Machine-learning estimates, not calculations

{"compound": "tetragonal TiAl(110)/hexagonal CuAlO2(10-10) interface", "method": "estimated r2SCAN+rVV10", "remark": "this method failed a lab check: work of separation", "W_sep [J/m²]": 1.69}
{"compound": "cubic Nb3Ge(100)/SiO2(110) (I-42d) interface", "method": "estimated r2SCAN+rVV10", "remark": "this method failed a lab check: work of separation", "W_sep [J/m²]": 3.26}
{"compound": "cubic TmAu(111)/fcc Au(110) interface", "method": "estimated r2SCAN+rVV10", "W_sep [J/m²]": 3.41}
{"compound": "pyrite-type PdSb2(110)/monoclinic ScTaO4(110) interface", "method": "estimated r2SCAN+rVV10", "remark": "this method failed a lab check: work of separation", "W_sep [J/m²]": 0.57}